Approximate values: calculated results with some random noise added.

For the interface of InAlP (In content 50%) with InGaP (In content 25%) grown on GaAs(110), we find the approximate HSE06 with spin–orbit coupling CBO (In₀.₂₅Ga₀.₇₅P − In₀.₅Al₀.₅P) to be about 0.11 eV.
The association energy (neutral pair from neutral constituents, energy cost of separating the pair) obtained with approximate HSE for Be on Al's site next to S on N's site in wurtzite AlN (P63mc) is about 6.3 eV.
For Mg substituting for Ga or In at the In₀.₅Ga₀.₅As/InP(001) interface (1.43×10¹⁴ cm⁻²), we find the approximate HSE segregation energy E_seg from the In₀.₅Ga₀.₅As interior to be 0.1 eV.
Method: approximate r²SCAN; property: free energy of grain boundary segregation; structure: H in Ir at 550 K; value: about -0.4 eV.
Here the p-type SBH for a PdTe/AlN(0001) Schottky junction (remark: this method failed its lab check) is given by approximate r²SCAN with HSE06 band edges as 3.56 eV.
Q: What is the approximate r²SCAN+rVV10 with HSE06 band edges VBO (HfSe₂ − Mo₀.₅W₀.₅Se₂) for Mo0.5W0.5Se2 on HfSe2 (remark: this method failed a lab check: barrier for holes)? A: -0.55 eV.
Going by approximate r²SCAN+rVV10 with HSE06 band edges, the CBO (SrY₂O₄ − InSe) for the SrY₂O₄(001)/rhombohedral InSe(0001) interface should be about 3.66 eV.
Note that the approximate r²SCAN+rVV10 with HSE06 band edges n-type SBH for a Mo₂N(001) contact to In₄Se₃(010) (remark: this method failed a lab check: a barrier's change between two metals on one substrate) is about 0.18 eV.
System: the Y₂O₃(110)/PbSe(110) interface; functional: approximate r²SCAN+rVV10 with HSE06 band edges; VBO (Y₂O₃ − PbSe): -3.14 eV.
The approximate PBE0 prediction for the association energy (F_O¹⁺ + V_Si⁴⁻ → (F_O-V_Si)³⁻, energy cost of separating the pair) of a pair made of F on the O site and a Si vacancy (FO–VSi) in hafnon (HfSiO₄) (remark: F_O–v_Si can rearrange into a lower defect; v_Si(-4) may not be converged; v_Si can rearrange into a lower defect) is about 3.03 eV.
When CoAl(110)/Ni₂Si(210) is treated with approximate r²SCAN+rVV10, the reversible work per unit area to separate the interface into two free surfaces is about 3.8 J/m².
Question: For N on O's site next to Si on Ge's site in rutile GeO2 (P42/mnm) (remark: N_O–Si_Ge(+4) has rearranged away from the named sites), what is the metastable (3+/4+) charge transition level below the CBM in approximate HSE? Answer: 2.56 eV.
For the (1−/0) charge transition level below the CBM for Be on the In site (BeIn) in bixbyite In₂O₃ (Ia3̄), the approximate HSE value is about 1.2 eV.
The segregation energy E_seg from the Si₀.₅Ge₀.₅ interior obtained with approximate r²SCAN for Si₀.₅Ge₀.₅ on (111) Si with N substitution for either Ge or Si at the interface (1.95×10¹⁴ cm⁻²) (remark: another sort of site lies lower; the alloy is an ordered stand-in) is -0.3 eV.
For reference, the approximate HSE06 with spin–orbit coupling E_seg relative to the bulk for the Ga impurity occupying Si site 6 in layer 2 of an amorphous Ti₀.₅₀Si₀.₅₀ contact to Si (2 Ti and 4 Si neighbors, wide sample 3) is about -1.21 eV.
